# ML estimates for real and hypothetical materials

ML-DFT-r2SCAN run on amorphous La0.55Si0.26Hf0.13W0.06O1.78 (remark: a learned potential made the glass) finished: ε(0) = 17.7
ML-DFT-r2SCAN run on CaSn11O24 (P2/m) finished: incompressibility = 191 GPa
ML-DFT-HSE06 run on BaBiVO5 (#1), lithium interstitial (Li_{i}) (remark: further charges may be stable) finished: (+/0) thermodynamic transition level above the valence band edge = 3.08 eV
ML-DFT-r2SCAN run on Ca3SnCl8 (#139) finished: formation energy from the elements = -2.36 eV per atom
ML-DFT-r2SCAN run on K2C6ON8 (Fddd) finished: CBM effective mass = 6.5 m₀
ML-r2SCAN with HSE06's shift run on amorphous In41Al28S16Ni15 oxide (remark: a learned potential made the glass; this method failed a lab check) finished: predicted Tauc gap = 3.53 eV
ML-r2SCAN with HSE06 band edges run on MgTiO3 (R3c), Mn on Mg's site, in the growth that favours it most (remark: further charges may be stable) finished: defect formation energy with E_F halfway between the VBM and CBM = -0.81 eV
ML-DFT-r2SCAN run on SrAu2Ge2 (#129), neutral strontium vacancy defect (Vac_{Sr}), under strontium-rich conditions finished: ΔE_f = 3.76 eV
ML-r2SCAN+rVV10 with HSE06 band edges run on monoclinic La2SiO5(100)/cubic TaRuSb(110) heterostructure finished: VBO (La2SiO5 − TaRuSb) = -3.74 eV
ML-r2SCAN with HSE06 band edges run on Nb4N5/Ge(001) contact (remark: this method failed a lab check) finished: Φ_Bn = 0.73 eV
ML-DFT-r2SCAN run on Lu2MgGe2 (P4/mbm) (remark: without LO-TO splitting) finished: highest Γ-point phonon frequency = 275 1/cm
ML-r2SCAN with hybrid band edges run on amorphous Al0.5Ta0.5O1.22N0.52 on GaN (remark: a learned potential made the glass; this method failed a lab check) finished: ΔE_c (Al0.5Ta0.5O1.22N0.52 relative to GaN) = 1.10 eV
ML-r2SCAN+rVV10 with HSE06 band edges run on Pd(001)/AlN(11−20) interface finished: Φ_Bn = 3.46 eV
ML-r2SCAN+U run on KV2GaCuO7 (#143) finished: formation energy from the elements = -2.09 eV per atom
ML-DFT-HSE06 run on BaSi2O2N2 (#60), sulfur replacing nitrogen (S_{N}) (remark: further charges may be stable) finished: (0/−) thermodynamic transition level above the valence band edge = 4.34 eV
ML-DFT-HSE06 run on Ho2ZnSiSe4 (I-42m), (001) surface, from the bulk band edges (remark: 4f levels left out) finished: VBM depth below vacuum = 5.38 eV